These calculated values have been blurred a little, so none is exact

When the 0 state of Sn on the Si site paired with a Si vacancy in SiC [P63mc] (4H, unpaired electrons: 2) is calculated with approximate r2SCAN, the rate-limiting migration barrier (within the (0 0 1) plane) is 5.33 eV.